## cubic In<sub>2</sub>Ni<sub>2</sub>O<sub>7</sub> [Fd-3m]
ML-r2SCAN+U results
conduction-band effective mass: 0.95 mₑ

## Co solute in Ru at 600 K
ML-r2SCAN results
intergranular segregation free energy: -0.33 eV